# Surrogate-model predictions for materials that may not exist (not calculations)

## SiO₂/HfO₂ (amorphous, oxide dipole layer with Ga/In = 75/25)
ML-r2SCAN results
remark: a learned potential made the glass; this method failed a lab check; the HfO2 is largely crystalline
shift in threshold voltage: 0.047 V

## Bi₄Ag₂GaAl (space group P4/mmm)
ML-r2SCAN results
estimated band gap: 0.00 eV